Estimated by a model fitted to DFT

Compound, Case, Theory, Result
c-Si, substitutional As on the Si site directly beside the Be_i defect, surrogate HSE06, binding energy with pair and constituents neutral 0.29 eV
periclase (MgO), Be_Mg substitutional defect directly beside the Be-on-Mg substitution, ML-predicted HSE06, stabilization energy of the pair in Be_Mg(0) + Be_Mg(0) → Be_Mg–Be_Mg(0) 0.38 eV